Machine-learning estimates, not calculations

estimated r²SCAN+rVV10 run on Immm Li2PdO2(001) on P4mm PbTiO3(100) finished: separation work = 1.67 J m⁻²
estimated r²SCAN+rVV10 run on Zr₅Te₄(100)/Ga₂AsP(112) [zincblende (110)] (remark: this method failed a lab check: work of separation) finished: separation work = 0.93 J m⁻²
estimated r²SCAN+rVV10 run on MgPd(110)/VB₂(101̄2) finished: separation work = 2.83 J m⁻²
estimated r²SCAN+rVV10 run on SrAl₄O₇(100)/BeO(101̄0) finished: separation work = 0.98 J m⁻²